Learned estimates of DFT results for real and hypothetical materials (not first-principles results):

Calculations on tetragonal BaCu₂O₂(001)/cubic Si(110), fit 3 with ML-r²SCAN+rVV10 with HSE06 band edges yield a ΔEc (BaCu₂O₂ relative to Si) of 0.66 eV.

Calculations on R3m MoS2(0001) on Fm-3m CaS(100) with ML-r²SCAN+rVV10 with HSE06 band edges yield a ΔEc (MoS₂ relative to CaS) of -2.06 eV.

With ML-r²SCAN+rVV10 with HSE06 band edges, we obtain for monoclinic La₂Si₂O₇(011)/cubic BaO(100) a ΔEc (La₂Si₂O₇ relative to BaO) of 2.07 eV.

With ML-r²SCAN+rVV10 with HSE06 band edges, we obtain for F-43m CdTe(110) on Pnma GeSe(100) a ΔEc (CdTe relative to GeSe) of -0.60 eV.

Calculations on tetragonal Sr₂TiO₄(001)/cubic C(110), fit 4 with ML-r²SCAN+rVV10 with HSE06 band edges yield a ΔEc (Sr₂TiO₄ relative to C) of -0.81 eV.

With ML-r²SCAN+rVV10 with HSE06 band edges, we obtain for Fm-3m Ba2MgWO6(110) on F-43m ZnTe(110) a ΔEc (Ba₂MgWO₆ relative to ZnTe) of -0.61 eV.

Calculations on stannite Ag₂ZnSnS₄(103)/orthorhombic AlInN₂(010) [wurtzite (10-10)], fit 2 with ML-r²SCAN+rVV10 with HSE06 band edges yield a ΔEc (Ag₂ZnSnS₄ relative to AlInN₂) of -0.40 eV.

Calculations on Fm-3m YN(100) on P63/mmc MoTe2(0001) with ML-r²SCAN+rVV10 with HSE06 band edges yield a ΔEc (YN relative to MoTe₂) of 0.40 eV.

With ML-r²SCAN+rVV10 with HSE06 band edges, we obtain for tetragonal CdGeAs₂(101)/tetragonal AcOCl(001), fit 2 a ΔEc (CdGeAs₂ relative to AcOCl) of -2.26 eV.

With ML-r²SCAN+rVV10 with HSE06 band edges, we obtain for antifluorite K₂S(111)/tetragonal CuGaS₂(101) a ΔEc (K₂S relative to CuGaS₂) of 1.34 eV.

Calculations on Pm-3m RbCaF3(100) on C2/m Ga2O3(100) with ML-r²SCAN+rVV10 with HSE06 band edges yield a ΔEc (RbCaF₃ relative to Ga₂O₃) of 2.45 eV.

Calculations on monoclinic Ta₂O₅(110)/tetragonal HgCdTe₂(100) [zincblende (110)] with ML-r²SCAN+rVV10 with HSE06 band edges yield a ΔEc (Ta₂O₅ relative to HgCdTe₂) of 1.84 eV.

Calculations on perovskite CaSnO₃(010)/tetragonal CuGaS₂(110), fit 2 with ML-r²SCAN+rVV10 with HSE06 band edges yield a ΔEc (CaSnO₃ relative to CuGaS₂) of -0.27 eV.

With ML-r²SCAN+rVV10 with HSE06 band edges, we obtain for pyrochlore Ca₂Ta₂O₇(100)/tetragonal K₂HgO₂(110) a ΔEc (Ca₂Ta₂O₇ relative to K₂HgO₂) of 1.18 eV.

With ML-r²SCAN+rVV10 with HSE06 band edges, we obtain for orthorhombic Ba₅Sb₄(100)/skutterudite IrSb₃(110) a ΔEc (Ba₅Sb₄ relative to IrSb₃) of -0.41 eV.

Calculations on orthorhombic ZnSiN₂(010)/cubic SiGe(110) with ML-r²SCAN+rVV10 with HSE06 band edges yield a ΔEc (ZnSiN₂ relative to SiGe) of 1.28 eV.

Calculations on zinc-blende ZnTe(100)/cubic LaP(100) with ML-r²SCAN+rVV10 with HSE06 band edges yield a ΔEc (ZnTe relative to LaP) of 1.99 eV.

With ML-r²SCAN+rVV10 with HSE06 band edges, we obtain for cubic Na₂Se(111)/tetragonal AgInSe₂(110) a ΔEc (Na₂Se relative to AgInSe₂) of 1.67 eV.

Calculations on Fd-3m Si(110) on P42/mnm NiF2(100) with ML-r²SCAN+rVV10 with HSE06 band edges yield a ΔEc (Si relative to NiF₂) of -1.52 eV.

With ML-r²SCAN+rVV10 with HSE06 band edges, we obtain for tetragonal Sr₃Ti₂O₇(001)/4H SiC(112̄0) a ΔEc (Sr₃Ti₂O₇ relative to SiC) of -2.26 eV.

Calculations on cubic BeS(110)/orthorhombic FeSe₂(101) with ML-r²SCAN+rVV10 with HSE06 band edges yield a ΔEc (BeS relative to FeSe₂) of 0.73 eV.

With ML-r²SCAN+rVV10 with HSE06 band edges, we obtain for orthorhombic SnS(100)/tetragonal Tb₂O₂Te(101) (remark: 4f levels left out) a ΔEc (SnS relative to Tb₂O₂Te) of -0.87 eV.

With ML-r²SCAN+rVV10 with HSE06 band edges, we obtain for trigonal Li₂ZrF₆(101̄0)/monoclinic Bi₂In₄S₉(100) a ΔEc (Li₂ZrF₆ relative to Bi₂In₄S₉) of 2.86 eV.

Calculations on hexagonal AlN(101̄0)/tetragonal Zr₃GeO₈(001) with ML-r²SCAN+rVV10 with HSE06 band edges yield a ΔEc (AlN relative to Zr₃GeO₈) of 1.37 eV.